Estimated by a model fitted to DFT

Crystal & Theory & Remark & Work of separation [J/m²] \\
\hline
Na (110)/Al-terminated LiAlO$_{2}$ (101) & ML-estimated r²SCAN+rVV10 & this method failed a lab check: a work of adhesion's change between two substrates & 1.12 \\
tetragonal TeO$_{2}$ (110)/rhombohedral SrCN$_{2}$ (11$\bar{2}$0) stack & ML-estimated r²SCAN+rVV10 & - & 0.97 \\
R-3 Mo3Te4(01-12) on I4/m Nb5Se4(110) & ML-estimated r²SCAN+rVV10 & - & 0.54 \\
cubic TbHg (111)/cubic C (111) stack & ML-estimated r²SCAN+rVV10 & this method failed a lab check: work of separation & 4.01 \\
cubic ThN (100)/tetragonal CaMoO$_{4}$ (001) stack & ML-estimated r²SCAN+rVV10 & this method failed a lab check: work of separation & 1.89 \\
I4/mcm Co2B(101) on Pmmn Cu3Ge(001) & ML-estimated r²SCAN+rVV10 & - & 3.16 \\
Cu(001) on Ta-ended TaN(0001) (ε-TaN structure) & ML-estimated r²SCAN+rVV10 & this method has passed no lab check, and failed one on pairs that react & 4.69 \\
orthorhombic NiSi (011)/cubic CaO (100) stack & ML-estimated r²SCAN+rVV10 & this method failed a lab check: work of separation & 1.51 \\
I4/mmm Gd2BiO2(001) on Fd-3m LaNi2(100) & ML-estimated r²SCAN+rVV10 & - & 2.44 \\
P4/mmm MnPt(001) on I41/amd Sn(100) & ML-estimated r²SCAN+rVV10 & - & 2.78 \\
cubic ZrC (100)/bcc Na (100) stack & ML-estimated r²SCAN+rVV10 & - & 0.8 \\
rhombohedral Ni$_{3}$S$_{2}$ (10$\bar{1}$1)/hexagonal InGaO$_{3}$ (0001) stack & ML-estimated r²SCAN+rVV10 & this method failed a lab check: work of separation & 0.65 \\
Cd (0001)/Ti-terminated Ti$_{2}$AlC (0001) & ML-estimated r²SCAN+rVV10 & this method has passed no lab check, and failed one on pairs that react & 3.11 \\
monoclinic NbAs$_{2}$ (001)/rhombohedral Al$_{2}$O$_{3}$ (01$\bar{1}$2) stack & ML-estimated r²SCAN+rVV10 & this method failed a lab check: work of separation & 1.82 \\
hexagonal MnSb (10$\bar{1}$1)/β-W (110) stack & ML-estimated r²SCAN+rVV10 & - & 3.71 \\
Rh(001) on VSi2(0001) (C40 structure) & ML-estimated r²SCAN+rVV10 & this method has passed no lab check, and failed one on pairs that react & 5.46 \\
orthorhombic Nb$_{2}$B$_{3}$ (010)/hexagonal AlN (10$\bar{1}$0) stack & ML-estimated r²SCAN+rVV10 & this method failed a lab check: work of separation & 2.65 \\
cubic InAs (111)A/trigonal SrMg$_{2}$As$_{2}$ (0001) stack & ML-estimated r²SCAN+rVV10 & - & 0.86 \\
tetragonal Cu$_{2}$ZnSiTe$_{4}$ (001)/tetragonal AgGaSe$_{2}$ (101) stack & ML-estimated r²SCAN+rVV10 & - & 0.47 \\
cubic Ta$_{3}$Al$_{2}$C (110)/hexagonal Pd$_{2}$Ge (10$\bar{1}$0) stack & ML-estimated r²SCAN+rVV10 & - & 4.17 \\
MAX-phase V$_{2}$GaC (10$\bar{1}$0)/rhombohedral GeTe (11$\bar{2}$0) stack & ML-estimated r²SCAN+rVV10 & this method failed a lab check: work of separation & 1.27 \\
monoclinic As$_{2}$Te$_{3}$ (100)/rhombohedral LiRhO$_{2}$ (0001) stack & ML-estimated r²SCAN+rVV10 & - & 0.31 \\
P63/mmc Cd(10-11) on F-43m GaSb(110) & ML-estimated r²SCAN+rVV10 & this method failed a lab check: work of separation & 0.99 \\
tetragonal ZnSnP$_{2}$ (110)/cubic ErNiSb (110) stack & ML-estimated r²SCAN+rVV10 & - & 1.74 \\